Estimated by a model fitted to DFT

Q: What does estimated r2SCAN+rVV10 give for a triclinic HZO(001) [baddeleyite (001)]/tetragonal tungsten trioxide (001) stack?
A: The work of separation W_sep is 1.35 J m-2.

Task: estimate the estimated r2SCAN+rVV10 result for Fd-3m NdPt2(110) on Pm-3m K3OI(110) (remark: this method failed a lab check: work of separation).
Answer: work of separation W_sep 1.22 J m-2

Q: What does estimated r2SCAN+rVV10 give for cerium(111) bonded to Y-terminated aluminium diboride-structured yttrium diboride (11−21) (remark: this method has passed no lab check, and failed one on pairs that react)?
A: The work of separation W_sep is 1.94 J m-2.

Task: estimate the estimated r2SCAN+rVV10 result for a tetragonal Cr5B3(101)/rhombohedral Ti5Al2C3(0001) stack.
Answer: work of separation W_sep 5.23 J m-2

Task: estimate the estimated r2SCAN+rVV10 result for Pm-3m MgPd(110) on R-3m NaRhO2(10-14) (remark: this method failed a lab check: work of separation).
Answer: work of separation W_sep 1.85 J m-2

Task: estimate the estimated r2SCAN+rVV10 result for a titanium dioxide (101) (P4_2/mnm)/tetragonal copper aluminum ditelluride (110) stack.
Answer: work of separation W_sep 0.62 J m-2

Q: What does estimated r2SCAN+rVV10 give for Pm-3m PdCu3(110) on P2/c InNbO4(110) (remark: this method failed a lab check: work of separation)?
A: The work of separation W_sep is 1.46 J m-2.

Q: What does estimated r2SCAN+rVV10 give for a hexagonal zirconium(10-10)/titanium disilicide (001) (Fddd) stack?
A: The work of separation W_sep is 3.77 J m-2.

Q: What does estimated r2SCAN+rVV10 give for a trigonal Ba5Nb4O15(0001)/orthorhombic zinc chloride (110) stack?
A: The work of separation W_sep is 0.31 J m-2.

Q: What does estimated r2SCAN+rVV10 give for Fd-3m ZrW2(100) on Pm-3n Nb3Pt(110)?
A: The work of separation W_sep is 4.93 J m-2.

Q: What does estimated r2SCAN+rVV10 give for a hexagonal tungsten disulfide (0001)/rhombohedral strontium nitride iodide (0001) stack?
A: The work of separation W_sep is 0.15 J m-2.

Q: What does estimated r2SCAN+rVV10 give for a cubic TiRu(111)/cubic HoMg(100) stack?
A: The work of separation W_sep is 3.75 J m-2.

Task: estimate the estimated r2SCAN+rVV10 result for a cubic gold(111)/orthorhombic silver copper sulfide (001) stack (remark: this method failed a lab check: work of separation).
Answer: work of separation W_sep 1.76 J m-2

Task: estimate the estimated r2SCAN+rVV10 result for an orthorhombic YGe(010)/cubic TbZn(100) stack.
Answer: work of separation W_sep 2.43 J m-2

Q: What does estimated r2SCAN+rVV10 give for an orthorhombic scandium monogermanide (010)/orthorhombic Ag2BaSnS4(100) stack (remark: this method failed a lab check: work of separation)?
A: The work of separation W_sep is 1.29 J m-2.

Q: What does estimated r2SCAN+rVV10 give for an orthorhombic zirconium monosilicide (111)/gallium selenide (0001) (P6_3/mmc) stack (remark: this method failed a lab check: work of separation)?
A: The work of separation W_sep is 0.48 J m-2.

Q: What does estimated r2SCAN+rVV10 give for a hexagonal Hf5Al3N(10-10)/tetragonal BaNb7O9(001) stack?
A: The work of separation W_sep is 1.75 J m-2.

Q: What does estimated r2SCAN+rVV10 give for a cubic strontium titanate (110)/cubic lithium chloride (100) stack?
A: The work of separation W_sep is 0.64 J m-2.

Q: What does estimated r2SCAN+rVV10 give for a cubic TbZn(110)/tetragonal MnIr(110) stack?
A: The work of separation W_sep is 3.72 J m-2.

Task: estimate the estimated r2SCAN+rVV10 result for P63/mmc Hf(10-11) on P-3m1 Tm2O2S(0001) (remark: this method failed a lab check: work of separation).
Answer: work of separation W_sep 2.83 J m-2

Q: What does estimated r2SCAN+rVV10 give for a cubic ThRh3(100)/cubic potassium magnesium hydride (100) stack (remark: this method failed a lab check: work of separation)?
A: The work of separation W_sep is 1.24 J m-2.

Q: What does estimated r2SCAN+rVV10 give for an orthorhombic titanium monosilicide (001)/tin selenide (100) (Pnma) stack (remark: this method failed a lab check: work of separation)?
A: The work of separation W_sep is 1.11 J m-2.

Q: What does estimated r2SCAN+rVV10 give for a cubic HfRu(110)/tetragonal zinc antimonate (100) stack (remark: this method failed a lab check: work of separation)?
A: The work of separation W_sep is 4.65 J m-2.

Q: What does estimated r2SCAN+rVV10 give for rhenium(0001) bonded to titanium disilicide (010) (C54 type) (remark: this method has passed no lab check, and failed one on pairs that react)?
A: The work of separation W_sep is 4.03 J m-2.

Task: estimate the estimated r2SCAN+rVV10 result for a rhombohedral bismuth(0001)/cubic Pd13Te3(111) stack.
Answer: work of separation W_sep 1.65 J m-2

Q: What does estimated r2SCAN+rVV10 give for a cubic HfRu(100)/tetragonal bismuth oxyselenide (112) stack (remark: this method failed a lab check: work of separation)?
A: The work of separation W_sep is 3.72 J m-2.

Q: What does estimated r2SCAN+rVV10 give for a hexagonal molybdenum mononitride (11-20)/cubic yttrium hexaboride (111) stack?
A: The work of separation W_sep is 2.86 J m-2.

Q: What does estimated r2SCAN+rVV10 give for a cubic cobalt monosilicide (110)/cubic ThGe(100) stack?
A: The work of separation W_sep is 2.29 J m-2.

Task: estimate the estimated r2SCAN+rVV10 result for bismuth(0001) bonded to titanium dioxide (001) (brookite type) (remark: this method failed a lab check: a work of adhesion's change between two substrates).
Answer: work of separation W_sep 0.32 J m-2

Task: estimate the estimated r2SCAN+rVV10 result for Tl(0001) on OsO2(101) (rutile structure) (remark: this method has passed no lab check, and failed one on pairs that react).
Answer: work of separation W_sep 1.08 J m-2

Task: estimate the estimated r2SCAN+rVV10 result for a cubic silicon(110)/cubic potassium bromide (100) stack.
Answer: work of separation W_sep 0.24 J m-2

Task: estimate the estimated r2SCAN+rVV10 result for an orthorhombic barium zinc oxysulfide (110)/cubic ScPdSb(110) stack.
Answer: work of separation W_sep 1.58 J m-2